* Ca6Dy4As6S3 (C2/m), Ca vacancy, in the growth that favours it most: ML-r2SCAN with HSE06 band edges (remark: further charges may be stable) formation energy with Fermi level in mid gap 1.50 eV
* GeSi13C14 (Pmm2), C vacancy: an ML model of the study of a defect (r2SCAN+rVV10, against HSE06's band edges) (remark: further charges may be stable) defect's formation energy in mid-gap, under the growth that favours it 3.32 eV
* Ag2BeSnS4 (I-4, #82), In_Sn defect, at the allowed chemical potentials that minimize its formation energy: ML-r2SCAN with HSE06 band edges (remark: further charges may be stable) formation energy with Fermi level in mid gap 0.30 eV
* InSe (P63/mmc, #194), Ge_Se defect: an ML model of the study of a defect (r2SCAN+rVV10, against HSE06's band edges) (remark: further charges may be stable) defect's formation energy in mid-gap, under the growth that favours it 1.76 eV
* BaMg5As4 (P-3m1, #164), C_As defect, at the allowed chemical potentials that minimize its formation energy: ML-r2SCAN with HSE06 band edges (remark: further charges may be stable) formation energy with Fermi level in mid gap 1.86 eV
* C16H14IN3O2 (P1, #1), Cu_i defect, at the allowed chemical potentials that minimize its formation energy: ML-r2SCAN with HSE06 band edges (remark: further charges may be stable) formation energy with Fermi level in mid gap 1.72 eV
* ZnSnO3 (R3c, #161), Ta_Sn defect, at the allowed chemical potentials that minimize its formation energy: ML-r2SCAN with HSE06 band edges (remark: further charges may be stable) formation energy with Fermi level in mid gap -1.32 eV
* Ag2Ga2Se3S (C2), N on Ga's site: an ML model of the study of a defect (r2SCAN, against HSE06's band edges) (remark: further charges may be stable) defect's formation energy in mid-gap, under the growth that favours it 3.62 eV